1. GaHo3O6 (space group R-3): ML-DFT-r2SCAN (remark: without LO-TO splitting) top optical phonon 636 cm-1
2. Mo(110) on MoO3(100) (molybdite structure): ML-r2SCAN+rVV10 with HSE06 band edges electron barrier 0.34 eV
3. Ta2O5 (space group C2/c), O migration by the vacancy mechanism, charge: 2, path: the easiest: ML-r2SCAN on a learned potential's paths migration barrier 1.32 eV
4. CoTa deposited on HfO2: ML-DFT-r2SCAN (remark: a learned potential made the glass; this method failed a lab check) effective work function 3.86 eV
5. CdHg5S6 (space group P31m), (11-20) facet: ML-r2SCAN+rVV10 surface energy 0.35 J/m2
6. Ge17Sb29Se15Si9Te30 glass: ML-r2SCAN+D3 (remark: a learned potential made the glass) formation energy 0.00 eV/atom
7. In2Mg3Se6 (space group R3), (0001) facet: ML-r2SCAN+D4 ionization energy 5.80 eV
8. Hf2O5Sr (space group Immm), (001) facet: ML-DFT-r2SCAN ionization energy 4.95 eV